Neural-network predictions (not calculations).

Q: What does ML-r2SCAN give for the (11-2) surface of Sr2CaMoO6 (P21/c)?
A: The ionization potential is 5.47 eV.

Q: What does ML-HSE06 give for N(O) in Bi₂WO₆ (P2/c) (remark: further charges may be stable)?
A: The transition level above valence band (+1/0) is 1.01 eV.

Q: What does ML-r²SCAN+rVV10 with HSE06 band edges give for a film of silver(111) on lithium oxide (111) (antifluorite structure)?
A: The electron barrier is 5.06 eV.

Q: What does ML-r2SCAN give for LiPd2Br6 (P42/mnm)?
A: The energy of formation is -0.64 eV per atom.

Q: What does ML-r²SCAN with HSE06 band edges give for Al on Zn's site in Ca2ZnN2 (I4/mmm) (in the growth that favours it most) (remark: further charges may be stable)?
A: The formation energy with Fermi level in mid gap is 1.36 eV.

Task: estimate the ML-r²SCAN with HSE06 band edges result for a Hf₅Si₃ contact to silicon(111), with segregated P (remark: this method failed a lab check).
Answer: electron barrier 0.41 eV

Q: What does ML-r2SCAN give for SrGd₂O₄ (Pnma) (at T = 300 K)?
A: The isotopically pure lattice thermal conductivity is 3.08 W/(m K).

Task: estimate the ML-r2SCAN result for the (110) face of Ra₂Pa₂O₇ (Cmcm) (from the bulk band edges).
Answer: ionization potential 4.47 eV

Q: What does ML-r²SCAN+rVV10 with HSE06 band edges give for Pt(111) on GeO2(110) (rutile structure)?
A: The electron barrier is 0.97 eV.

Q: What does ML-r2SCAN give for a silver contact to gallium antimonide (001)?
A: The interface energy is 0.67 J/m².

Q: What does ML-r²SCAN+rVV10 give for the (102) face of CrNi₂Pt₉ (P4/mmm)?
A: The surface energy is 2.35 J/m².

Q: What does ML-r2SCAN give for magnesium in silver at 600 K?
A: The free energy of segregation to grain boundaries is -0.14 eV.

Q: What does ML-r²SCAN with HSE06's shift give for non-crystalline Al₂₀.₉Si₂₀.₉O₂₇.₉N₃₀.₂ (remark: a learned potential made the glass; this method failed a lab check)?
A: The estimated Tauc gap is 4.93 eV.

Task: estimate the ML-r2SCAN result for ordered Hf₀.₅Ti₀.₅Rh (P4/mmm).
Answer: resistivity at 300 K 28.6 μΩ cm

Task: estimate the ML-r2SCAN result for CsAgSiF₆ (P312).
Answer: mean electron mass 0.66 electron masses

Task: estimate the ML-r2SCAN result for Ca₂AgBiS₄ (Fmm2).
Answer: static permittivity 46.2

Task: estimate the ML-r²SCAN+rVV10 result for the (310) face of Cs₂Ag₂NpSe₄ (Pm).
Answer: ionization potential 3.98 eV

Task: estimate the ML-r²SCAN+rVV10 result for amorphous Ni75C14O11 at 2.239 g/cm³ (remark: a learned potential made the glass).
Answer: Young's modulus 138 GPa

Q: What does ML-r2SCAN give for La4Sb3H3 (I-43d) (remark: without LO-TO splitting)?
A: The top optical phonon is 876 cm⁻¹.

Q: What does ML-r²SCAN with HSE06 band edges give for a Ni₂In contact to SiGe(110) (remark: this method failed a lab check)?
A: The electron barrier is 0.70 eV.

Task: estimate the ML-r2SCAN result for Ca₂YNbO₆ (P2₁/c) (remark: without LO-TO splitting).
Answer: top optical phonon 775 cm⁻¹

Q: What does ML-HSE06 give for Si on B's site in Sr3BN3 (P63/mmc) (remark: further charges may be stable)?
A: The transition level above valence band (0/-1) is 0.91 eV.

Q: What does ML-r2SCAN give for Pt₂CuIn (I4/mmm)?
A: The energy of formation is -0.43 eV per atom.

Q: What does ML-r²SCAN with HSE06 band edges give for Ni(O) in BaMgO₂ (P3₁21) (remark: further charges may be stable)?
A: The transition level above valence band (0/-1) is 3.60 eV.